Surrogate-model predictions

We ran estimated DFT-HSE06 on the v(Al)–v(Al) center in alpha-aluminum(III) oxide in R-3c, no. 167 and found that its pairing energy (energy cost of separating the pair) for v(Al)^{+} + v(Al)^{2+} ⇌ (v(Al)-v(Al))^{3+} is 0.38 eV.
When the Si(Ga)–Li(i) center in gallium monoarsenide is calculated with estimated DFT-HSE06, the pairing energy (energy cost of separating the pair) for neutral defects is -0.13 eV.
When the v(Hf)–v(Hf) center in hafnium(IV) oxide in Pca21, no. 29 is calculated with surrogate DFT-HSE06 (remark: shallow levels aren't counted), the trap level E_t − E_v (2−/4−) is 2.13 eV.
We ran estimated DFT-r2SCAN on Ni diffusing interstitially in aluminium nitride (+1 charge state) and found that its migration barrier is 1.06 eV.
We ran ML-predicted DFT-HSE06 on the Cu(La)–P(La) center in hexagonal lanthanum sesquioxide and found that its pairing energy (energy cost of separating the pair) for neutral defects is 5.28 eV.
When Fe diffusing interstitially in cuprite red copper oxide (neutral) is calculated with estimated DFT-r2SCAN, the migration barrier is 0.58 eV.
We ran surrogate DFT-HSE06 on the Sn(Zr)–Cl(i) center in zirconium(IV) silicate in I41/amd, no. 141 (remark: shallow levels aren't counted) and found that its trap depth E_c − E_t (+/0) is 3.21 eV.
We ran ML-estimated DFT-HSE06 on the F(P)–Cu(i) center in gallium monophosphide and found that its pairing energy (energy cost of separating the pair) for F(P)^{2+} + Cu(i)^{+} ⇌ (F(P)-Cu(i))^{3+} is -0.43 eV.